Surrogate-model predictions

RbH(100) on top of SrN₆(001) | ML-r2SCAN+rVV10 | work of separation W_sep: 0.4 J/m^2
P42/mnm IrO2(101) on I4/mcm Ir3Si(101) | ML-r2SCAN+rVV10 | work of separation W_sep: 3.5 J/m^2
Pm-3m HfIr3(100) on P4/mmm MnPt(001) | ML-r2SCAN+rVV10 | work of separation W_sep: 6.2 J/m^2
PtTe(0001) on top of Ti₂Se(010) | ML-r2SCAN+rVV10 | work of separation W_sep: 1.6 J/m^2
Pm-3n Mo3Si(111) on Pm-3m YZn(111) | ML-r2SCAN+rVV10 | work of separation W_sep: 3.2 J/m^2
R-3m CaGa2As2(10-14) on Immm RbO(011) | ML-r2SCAN+rVV10 | work of separation W_sep: 0.4 J/m^2
Pm-3m Ba3SnO(100) on Pm-3m LaAlO3(100) | ML-r2SCAN+rVV10 (remark: this method failed a lab check: work of separation) | work of separation W_sep: 2.2 J/m^2
Nb₃B₂(110) on top of HfS₂(0001) | ML-r2SCAN+rVV10 (remark: this method failed a lab check: work of separation) | work of separation W_sep: 2.1 J/m^2
Fe₃Al(100) on top of Gd₃BiO₃(100) | ML-r2SCAN+rVV10 (remark: this method failed a lab check: work of separation) | work of separation W_sep: 2.5 J/m^2
I4/m Nb5Te4(110) on Cmcm ZrSi(001) | ML-r2SCAN+rVV10 | work of separation W_sep: 1.4 J/m^2
BaPd(010) on top of NdMg₂(111) | ML-r2SCAN+rVV10 | work of separation W_sep: 1.1 J/m^2
Ti₂O(011̄1) on top of tetragonal MoO₂(101) | ML-r2SCAN+rVV10 | work of separation W_sep: 3.2 J/m^2